README: all listed values are machine-learned estimates of what the stated method would give and should not be cited as calculations or measurements. Some random noise has been added.

With exchange and correlation described by ML-HSE06, the Eb (positive if bound) for neutral pair from neutral constituents for Cr on Si's site next to Ru on Si's site in diamond cubic Si (Fd-3m) is about 1.3 eV.
Density functional theory with ML-r²SCAN puts the interfacial work of separation for an interface holding Cl at an areal density of 10.0 nm^-2 between CuAu(101) and HfO2(101) (tetragonal zirconia type) (remark: not checked against measurements) at 0.4 J/m^2.
Note that the ML-r²SCAN relaxed separation energy per unit area for the Au(111)/rock salt-type NbC(110) interface after the addition of F at a dose of 4.0e14 cm^-2 (remark: not checked against measurements) is 1.2 J/m^2.
According to ML-HSE06, the complex binding energy (neutral defects, isolated defects minus complex) for a Na–Be defect pair (Na_i–Be_Ge) in zinc-blende Si0.5Ge0.5 (F-43m, no. 216, long-range-ordered alloy) equals about 1.4 eV.
Our ML-HSE06 estimate of the pairing energy (isolated defects minus complex) for neutral pair from neutral constituents for the palladium–boron complex (Pd_Cu–B_i) in cuprite (Cu2O) is 1.7 eV.
The ML-r²SCAN value of the interfacial segregation energy for the Zn-on-Si substitution at the junction of TiIr and Si(110) (remark: an idealized interface) is about -2.15 eV.
The value we adopt for the ML-r²SCAN dopant segregation energy (best interface site relative to the semiconductor interior, negative if the interface is preferred) of Sn at a site normally held by Si at the interface between VGe2 (CrSi2 type) and Si(100) (remark: an idealized interface) is -0.8 eV.
The ML-r²SCAN work of adhesion (energy per area to part the interface into relaxed surfaces, leaving the impurity where the energy is lower) for W(110) on rock salt-type ZrC(110) with B impurities at 1.1e15 cm⁻² between them (remark: not checked against measurements) is about 4.2 J/m^2.
Entry for the Al interstitial at the buried interface of Hf0.6Mg0.4O1.6-covered Si(100) (remark: an idealized interface; a learned potential made the glass): ML-r²SCAN segregation energy (energy change on moving the dopant from inside the semiconductor to its most stable interface site) = -2.10 eV.
We consider Ag in an interstitial position complexed with Si-site Be in zircon-type ZrSiO₄, for which the ML-HSE06 binding energy (positive if they attract) (between neutral defects) is 5.7 eV.
Q: What is the ML-r²SCAN dopant segregation energy (best interface site relative to the semiconductor interior, negative if the interface is preferred) for substitutional S on the Si site at an interface site in the HfSi/SiGe(100) stack (remark: an idealized interface)? A: -3.01 eV.
The total association energy (energy released when the vacancy and all dopants come together, all species neutral) obtained with ML-HSE06 for a vacant site bordered by three Bi and one Mg in substitutional positions in diamond-cubic Ge (Fd-3m) is about 6.47 eV.
We consider Be(0001) on fluorite-type NiSi2(110) with 0.50 ML of Cl trapped beneath the film (remark: this method has passed no lab check, and failed one on pairs that react), for which the ML-r2SCAN+rVV10 work of separation (relaxed separated slabs minus the joined interface, per unit area, with the impurity on its preferred side) is 0.52 J/m^2.
Our ML-r²SCAN estimate of the dopant segregation energy for the vanadium interstitial at an interface site in the PdGa/Si(110) stack (remark: an idealized interface) is -1.59 eV.
For the relaxed work of separation (cost per unit area of detaching the film, with the impurity on the more favourable face) for the Pd(111)-on-HfO2(210) (polar orthorhombic hafnia type) interface carrying F at an areal density of 7.0 nm^-2 (remark: this method failed a lab check: a work of adhesion's change between two substrates), the ML-r2SCAN+rVV10 value is 1.5 J/m^2.
